At the ML-r2SCAN+rVV10 with HSE06 band edges level, Hf(0001) [P63/mmc]/CaGa2As2(10-14) [R-3m] (remark: this method failed a lab check) shows an electron Schottky barrier of 0.62 eV.